About these data: all values are estimated by a machine-learned model of the named method and are neither calculated nor measured. Some random noise has been added.

Property: complex binding energy (positive means attraction) for neutral pair from neutral constituents; system: the Ni_Si–Pdᵢ center in zinc-blende Si₀.₅Ge₀.₅ (F4̄3m, ordered alloy phase); ML-predicted HSE06 hybrid DFT value: 1.99 eV.
For the (Nb_i–Zr_Ge) defect complex in diamond-cubic germanium, the pairing energy (positive if bound) for neutral defects expected from ML-predicted HSE06 hybrid DFT is 2.0 eV.
Question: For the defect in diamond cubic Si made by adding an extra iron atom between lattice sites to a monovacancy with three Al substituted in its first shell, what is the interstitial trapping energy (energy before capture minus energy after, neutral charge states throughout) in ML-predicted HSE06 hybrid DFT? Answer: 2.65 eV.
For a Sc-for-Ge substitution neighboring a Se-for-Ge substitution (Sc_Ge–Se_Ge) in zinc-blende SiGe (ordered alloy structure), the binding energy (positive if they attract) (between neutral defects) expected from ML-predicted HSE06 hybrid DFT is 1.4 eV.
As for a defect pair of lithium at an interstitial site and a cobalt substitutional in elemental silicon, the association energy (isolated defects minus complex) for neutral defects with ML-predicted HSE06 hybrid DFT comes out at about 1.24 eV.
Note that the ML-predicted HSE06 hybrid DFT association energy (isolated defects minus complex) for neutral defects for the Nb interstitial next to the Mn interstitial (Nbᵢ–Mnᵢ) in diamond cubic silicon is 0.8 eV.
Using ML-predicted HSE06 hybrid DFT, we find that the binding energy (positive = bound) for neutral pair from neutral constituents for B on Ge's site next to Cd on Ge's site in diamond-cubic Ge (Fd-3m) is 0.5 eV.
ML-predicted HSE06 hybrid DFT neutral-interstitial binding energy for a vacant site bordered by three Sb in substitutional positions in α-Ge with the tantalum interstitial attached: about 2.0 eV.
For the neutral-interstitial binding energy for interstitial chromium trapped by a vacancy whose nearest neighbours include two Bi in diamond-cubic germanium, the ML-predicted HSE06 hybrid DFT value is 1.8 eV.
